Wherever a method is named below, the value is a machine-learned estimate of what it would give, not a calculation or measurement. Some random noise has been added.

The value we adopt for the ML-predicted r²SCAN interfacial segregation energy of Al substituting for Si at the plane of contact between ScNi2Ga (relaxed from COD 1523490) and Si(111) (remark: an idealized interface) is -1.9 eV.
We report the ML-predicted HSE06 binding energy (positive if they attract) (between neutral defects) for the Ru–Fe complex (Ru$_{\mathrm{Zr}}$–Fe$_{\mathrm{Si}}$) in zircon-type ZrSiO$_{4}$ as 1.1 eV.
Evaluating the binding energy E$_b$ (energy cost of separating the pair) for neutral defects for an interstitial hafnium atom next to an interstitial gold atom in zincblende carborundum with ML-predicted HSE06 gives 2.8 eV.
Using ML-predicted HSE06, we find that the pair binding energy (neutral defects, isolated defects minus complex) for Na_Si-Pd_i in Si is about 3.0 eV.
For reference, the ML-predicted HSE06 association energy for neutral pair from neutral constituents (> 0 is attractive) for a Sc–Pd defect pair (Sc_{i}–Pd_{Si}) in diamond cubic Si is 2.30 eV.
For the total complex binding energy (summed formation energies of the neutral constituents minus that of the neutral cluster) for a vacancy decorated with one P and three S on adjacent substitutional sites in diamond cubic Si (Fd-3m), the ML-predicted HSE06 value is 10.29 eV.
The ML-predicted r²SCAN+rVV10 prediction for the relaxed separation work (lower of the values for leaving the impurity on the film or on the substrate) of the interface between Au(001) and Nb2C(01-12) (anti-CdI2 type) containing 0.93 ML of Al (remark: this method has passed no lab check, and failed one on pairs that react) is 3.9 J/m².
For reference, the ML-predicted r²SCAN interfacial work of separation for TiN(001) on Mo2C(111) (ζ-Fe2N type) with 13.6 Mn atoms per square nanometre trapped beneath the film (remark: not checked against measurements) is 3.66 J/m².
Next is the Au(111)/Ta-terminated Ta2N(0001) (ε-Fe2N type) interface after the addition of 1.3e15 atoms/cm² of S (remark: this method has passed no lab check, and failed one on pairs that react), where ML-predicted r²SCAN+rVV10 puts the work of adhesion (energy per area to part the interface into relaxed surfaces, leaving the impurity where the energy is lower) at about 0.73 J/m².
Checked the ML-predicted r²SCAN segregation energy per dopant atom for one Au atom in an interstitial position at the junction of Cu3Se2 (relaxed from COD 9009856) and Si(110) (remark: an idealized interface) and got -2.53 eV.
According to ML-predicted r²SCAN+rVV10, the interfacial work of separation for a layer of Ag(111) on a substrate of SrO(001) (rock salt type) with 9.8e14 atoms/cm² of H sandwiched between them (remark: this method failed a lab check: a work of adhesion's change between two substrates) equals 1.1 J/m².
